non-crystalline 42.9La2O3·57.1PbO by ML-r2SCAN+rVV10 (remark: a learned potential made the glass) -> formation energy -2.72 eV/atom
non-crystalline Si0.65Al0.31Sr0.04O1.647N0.105 by an ML model of a learned potential -> density 2.51 g/cm³
rhombohedral Bi2Te3(0001) covered by cubic ScPdSb(110) by ML-r2SCAN+rVV10 with HSE06 band edges -> valence offset (film less substrate) 1.12 eV
Ta2Nb2Mo3 (space group R-3m), (10-17) face by ML-r2SCAN -> surface energy 2.77 J/m2
Ag2IrO4 (space group C2/m) by ML-r2SCAN -> formation energy -0.47 eV/atom
non-crystalline 87SiO2·9.3MgO·3.6Al2O3 by ML-r2SCAN+rVV10 (remark: a learned potential made the glass) -> density 2.31 g/cm³
Na2CdF4 (space group Cmmm) by ML-r2SCAN+rVV10 -> shear modulus 20.8 GPa
Ag2MgHfO4 (space group P1) by ML-r2SCAN -> mean lattice thermal conductivity with one isotope of each element at 300 K by the Boltzmann equation in r2SCAN 3.05 W/(m K)
Zr2MnCoB2W3 (space group C2/m) by ML-r2SCAN -> predicted band gap 0.00 eV
a-SiO2/a-HfO2 heterostructure with a ternary oxide interlayer of 75 cation% Pb and 25 cation% V by ML-r2SCAN (remark: a learned potential made the glass; this method failed a lab check; the HfO2 is largely crystalline) -> threshold shift -0.756 V
BaPtCuZn (space group R3m), (01-12) surface by ML-r2SCAN -> work function 3.02 eV
orthorhombic LaOS(110) covered by tetragonal Pd4S(100) by ML-r2SCAN+rVV10 with HSE06 band edges (remark: this method failed a lab check) -> electron barrier 2.07 eV